# Machine-learning estimates for real and hypothetical materials

Q: What does ML-r2SCAN with hybrid band edges give for a ML MoSe$_2$ channel with a TmO$_{0.91}$N$_{0.39}$ dielectric (remark: a learned potential made the glass; this method failed a lab check; 4f levels left out)?
A: The conduction band offset (Tm$_1$O$_{0.91}$N$_{0.39}$ relative to MoSe$_2$) is 2.34 eV.

Task: estimate the ML-r2SCAN with hybrid band edges result for a SiGe$_3$ channel with a Ba$_{0.6}$Si$_{0.4}$O$_{1.2}$N$_{0.13}$ dielectric (remark: a learned potential made the glass; this method failed a lab check).
Answer: conduction band offset (Ba$_{0.6}$Si$_{0.4}$O$_{1.2}$N$_{0.13}$ relative to SiGe$_3$) 2.30 eV

Task: estimate the ML-r2SCAN with hybrid band edges result for a GaN channel with a Hf$_{0.9}$Ca$_{0.1}$O$_{1.9}$ dielectric (remark: a learned potential made the glass; this method failed a lab check).
Answer: conduction band offset (Hf$_{0.9}$Ca$_{0.1}$O$_{1.9}$ relative to GaN) 1.93 eV

Task: estimate the ML-r2SCAN with hybrid band edges result for a SiGe channel with a La$_{0.9}$B$_{0.1}$O$_{1.5}$ dielectric (remark: a learned potential made the glass; this method failed a lab check).
Answer: conduction band offset (La$_{0.9}$B$_{0.1}$O$_{1.5}$ relative to SiGe) 2.32 eV

Q: What does ML-r2SCAN with hybrid band edges give for amorphous Sc0.7Tb0.3O1.5 on In2AsP (remark: a learned potential made the glass; this method failed a lab check; 4f levels left out)?
A: The conduction band offset (Sc$_{0.7}$Tb$_{0.3}$O$_{1.5}$ relative to In$_2$AsP) is 2.93 eV.

Task: estimate the ML-r2SCAN with hybrid band edges result for a GaN channel with a Pt$_x$Ge$_{1-x}$O$_2$ (x = 0.7) dielectric (remark: a learned potential made the glass; this method failed a lab check).
Answer: conduction band offset (Pt$_{0.7}$Ge$_{0.3}$O$_2$ relative to GaN) 0.87 eV

Q: What does ML-r2SCAN with hybrid band edges give for an InP channel with an Y$_{0.6}$Al$_{0.4}$O$_{1.5}$ dielectric (remark: a learned potential made the glass; this method failed a lab check)?
A: The conduction band offset (Y$_{0.6}$Al$_{0.4}$O$_{1.5}$ relative to InP) is 2.64 eV.

Task: estimate the ML-r2SCAN with hybrid band edges result for a 4H-SiC channel with a Ga$_{0.5}$La$_{0.5}$O$_{0.91}$N$_{0.39}$ dielectric (remark: a learned potential made the glass; this method failed a lab check).
Answer: conduction band offset (Ga$_{0.5}$La$_{0.5}$O$_{0.91}$N$_{0.39}$ relative to 4H-SiC) -0.19 eV